ML estimates for possibly hypothetical materials (not simulated directly):

With ML-r²SCAN, we obtain for monoclinic Sc₁₆Zn₆RuW₃ [P2/m] an imaginary part of the interband dielectric function at 0.5 eV of 71.
With ML-r²SCAN, we obtain for Sc4C3Se [P1] an imaginary part of the interband dielectric function at 0.5 eV of 12.1.
Calculations on orthorhombic BaAu₄Ge₂ [Cmmm] with ML-r²SCAN yield an imaginary part of the interband dielectric function at 0.5 eV of 28.6.
With ML-r²SCAN, we obtain for monoclinic BaPdGa [C2/m] an imaginary part of the interband dielectric function at 0.5 eV of 49.